# Surrogate-model predictions for materials that may not exist

At the ML-r2SCAN shifted to the HSE06 gap level, Sc4In2O9 [P-3c1] shows a birefringence Δn at 589 nm of 0.057.
According to ML-r²SCAN, Cu1 Mg4 Zn2 Zr4 [P4mm] has a T_vis of a 10 nm film of 19.6 %.
According to ML-r²SCAN, Ba2 Cd2 In2 Ni1 Pt1 Tl2 [Pm] has a net magnetization of 0.000 μB/atom.
At the ML-r²SCAN level, Ca8 Ge3 Pd4 U1 [Amm2] shows an ε″ (interband, 1 eV) of 24.3.